Calculated results with some random noise added

{"formula": "silicon-I", "case": "Au_{Si}-Cᵢ associate", "xc": "approximate HSE", "remark": "Au_Si–C_i(+1) can rearrange into a lower defect; Au_Si–C_i can rearrange into a lower defect", "binding energy (positive if they attract) (Au_Si(0) + C_i(+1) → Au_Si–C_i(+1)) [eV]": 0.96}
{"formula": "hafnium dioxide (HfO₂)", "sg": "Pca2₁, #29", "case": "Ta_{Hf}-Y_{Hf} associate", "xc": "approximate HSE", "remark": "some electrons of Ta_Hf–Y_Hf(-3) may be the host's own", "binding energy (positive if they attract) (Ta_Hf(-2) + Y_Hf(-1) → Ta_Hf–Y_Hf(-3)) [eV]": 0.25}
{"formula": "3C-silicon carbide", "sg": "F4̄3m, #216", "case": "hydrogen interstitial migration, 1+ charge state", "xc": "approximate HSE", "migration barrier (in all three dimensions) [eV]": 0.72}
{"formula": "beta-Si3N4", "sg": "P63/m", "case": "C on N's site next to O on N's site", "xc": "approximate HSE", "transition level above valence band (+1/0) [eV]": 0.8}
{"formula": "β-Ga2O3", "sg": "C2/m", "case": "Ca on Ga's site next to Cl on O's site", "xc": "approximate HSE", "transition level below conduction band (+1/0) [eV]": 3.85}
{"formula": "anatase (titania)", "case": "Mg_{Ti}-v_{O} associate", "xc": "approximate HSE", "remark": "Mg_Ti–v_O(+2) is lower with its parts further apart; the host may rearrange around Mg_Ti–v_O(+2)", "transition level below conduction band (+2/0) [eV]": 2.82}
{"formula": "ordered Hf₀.₅Zr₀.₅O₂", "sg": "Pc, #7", "case": "La_{Zr}-v_{O} associate, modeled as an ordered alloy", "xc": "approximate HSE", "transition level above valence band (0/-1) [eV]": 4.25}
{"formula": "alpha-quartz silicon dioxide", "case": "C_{Si}-Naᵢ associate", "xc": "approximate HSE", "remark": "C_Si–Na_i can rearrange into a lower defect", "binding energy (positive if they attract) (C_Si(0) + Na_i(0) → C_Si–Na_i(0)) [eV]": 1.78}
{"formula": "sapphire (aluminium oxide)", "case": "F_{O}-Hf_{Al} associate", "xc": "approximate HSE", "binding energy (positive if they attract) (F_O(-1) + Hf_Al(0) → F_O–Hf_Al(-1)) [eV]": 2.31}
{"formula": "wurtzite zinc(II) oxide", "case": "Li_{Zn}-Liᵢ associate", "xc": "approximate HSE", "remark": "Li_Zn probably holds its hole too weakly here", "binding energy (positive if they attract) (Li_Zn(-1) + Li_i(+1) → Li_Zn–Li_i(0)) [eV]": 0.79}
{"formula": "zircon (ZrSiO₄)", "case": "Al_{Si}-Al_{Si} associate", "xc": "approximate HSE", "binding energy (positive if they attract) (Al_Si(0) + Al_Si(0) → Al_Si–Al_Si(0)) [eV]": 1.07}
{"formula": "cubic yttrium(III) oxide", "sg": "Ia3̄, #206", "case": "Ca_{Y}-Zr_{Y} associate", "xc": "approximate HSE", "binding energy (positive if they attract) (Ca_Y(-1) + Zr_Y(-1) → Ca_Y–Zr_Y(-2)) [eV]": -0.33}
{"formula": "hexagonal gallium(III) nitride", "case": "Cd_{Ga}-Mn_{Ga} associate", "xc": "approximate HSE", "binding energy (positive if they attract) (Cd_Ga(-1) + Mn_Ga(0) → Cd_Ga–Mn_Ga(-1)) [eV]": 0.32}